{"compound": "RbInSe2 (rubidium indium diselenide)", "space_group": "C2/c", "system": "(110)-oriented surface", "method": "ML-r²SCAN+rVV10", "ionization energy [eV]": 4.54}
{"compound": "amorphous Al17.8Ti7.8Si6.3Y5.2O62.8", "method": "ML-r²SCAN+rVV10", "remark": "a learned potential made the glass", "Young's modulus [GPa]": 119}
{"compound": "Ga3Au3MnMg2", "space_group": "Imm2", "method": "ML-DFT (r2SCAN)", "estimated band gap [eV]": 0.00}
{"compound": "Ni16Zr16Cu15Se16", "space_group": "R3m", "method": "ML-DFT (r2SCAN)", "estimated band gap [eV]": 0.00}
{"compound": "UNa2O2Se2", "space_group": "C2/m", "system": "V_O center", "method": "ML-r²SCAN with HSE06 band edges", "remark": "further charges may be stable", "transition level above valence band (+1/0) [eV]": 1.46}
{"compound": "Sc2PdBaO6", "space_group": "P-1", "system": "T = 300 K", "method": "ML-DFT (r2SCAN)", "isotopically pure lattice thermal conductivity [W/(m K)]": 5.4}
{"compound": "In9Zn6Ba5Si5", "space_group": "I4mm", "method": "ML-DFT (r2SCAN)", "energy of formation [eV/atom]": -0.37}
{"compound": "C2 BaTi2O5(001) with a R-3m Sb(0001) overlayer", "method": "ML-r²SCAN+rVV10 with HSE06 band edges", "remark": "this method failed a lab check", "electron barrier [eV]": 2.02}
{"compound": "BiSe2 (bismuth diselenide)", "space_group": "Pnnm", "system": "(101)-oriented surface, from the bulk band edges", "method": "ML-DFT (r2SCAN)", "ionization energy [eV]": 5.11}
{"compound": "R-3m RbErO2(10-14) on F-43m TbNiSb(110)", "method": "ML-r²SCAN+rVV10 with HSE06 band edges", "remark": "4f levels left out", "valence offset (film less substrate) [eV]": -3.57}
{"compound": "CuZn(110)/BiOCl(001)", "method": "ML-r²SCAN+rVV10", "remark": "this method failed a lab check", "work of separation [J/m²]": 0.34}
{"compound": "amorphous Ta0.9Sc0.1O2.06N0.23 on 4H-SiC", "method": "ML-r²SCAN with hybrid band edges", "remark": "a learned potential made the glass; this method failed a lab check", "electron barrier [eV]": 0.14}